Estimated by a model fitted to DFT

According to ML-estimated HSE06, a F atom at an interstitial site paired with a Ni_i interstitial in wurtzite GaN (remark: shallow levels aren't counted) has a transition level below conduction band (+1/0) of 1.9 eV. According to estimated HSE06, Fe on Al's site next to Re on Al's site in wurtzite AlN (remark: shallow levels aren't counted) has a +2/+1 thermodynamic level below the CBM of 3.77 eV. According to ML-HSE06, a B atom occupying a Si site next to C substituting for N in β-Si3N4 (remark: shallow levels aren't counted) has a transition level below conduction band (-1/-2) of 2.53 eV. According to surrogate HSE06, an extra, interstitial carbon atom beside a F_O substitution in cubic Y2O3 (Ia-3) (remark: shallow levels aren't counted) has a transition level below conduction band (+1/0) of 2.37 eV. At the estimated HSE06 level, the O_i defect in the first coordination shell of Ba occupying one Hf site in HfZrO4 (Pc) (an ordered alloy) (remark: shallow levels aren't counted) shows a ε(+2/0) measured down from the conduction band edge of 4.66 eV.